Crystal	Symmetry	Theory	Result
monoclinic BaMnSi2O7	C2	ML-r2SCAN	cohesive energy 5.9 eV/atom
tetragonal Na2Au2Pt	I4/mmm	ML-r2SCAN	Fermi-level density of states 0.25 per eV per atom
Cd4MnIn2Te8	I-4m2	ML-r2SCAN+rVV10 and r2SCAN	hole-polaron binding energy E_b 15 meV
tetragonal K3Li2Ca5F30	I-42m	ML-r2SCAN	slope of E_g versus pressure -9 meV/GPa
orthorhombic Rb2CsAsO4	Cmc2_1	ML-r2SCAN	refractive index 1.61
monoclinic La48Zn15Ga4Ni5	Pm	ML-r2SCAN	maximum ρλ over the transport axes 52 ×10⁻¹⁶ Ω m²
triclinic Ac4Ta2Si4S17	P1	ML-HSE06	estimated E_g (direct) 1.3 eV
hexagonal La3AuSiS7	P6_3	ML-r2SCAN+rVV10 and r2SCAN	polaron-renormalised hole mass 2.0 mₑ
tetragonal Ca2AsPd3Ge4	P-4m2	ML-r2SCAN	bulk modulus B 91 GPa
Rb2NaSrHfBr9	Cc	ML-r2SCAN+rVV10	max. phononic bandgap width 19 cm⁻¹
rhombohedral BaGeF6(01-12)/orthorhombic Sc2Se3(001) heterostructure	-	ML-r2SCAN+rVV10 with HSE06 band edges	conduction band step from the substrate to the film 1.5 eV
triclinic K3Ag4Pd2SeO10	P-1	ML-r2SCAN shifted to the HSE06 gap	refractive index in the long-wavelength limit 2.5
tetragonal HgInGaSe4	I-4	ML-r2SCAN+rVV10 and r2SCAN	total IR intensity 1309 km/mol
PuCu2Si2	I4/mmm	ML-r2SCAN	Curie-Weiss temperature θ_CW -182 K
tetragonal Al2Si2Ag8Se9	I-4	ML-r2SCAN+rVV10	stiffness coefficient c44 12 GPa
orthorhombic Hf3Nb3V2Ni2B12	Fmm2	ML-r2SCAN	stiffness coefficient c13 127 GPa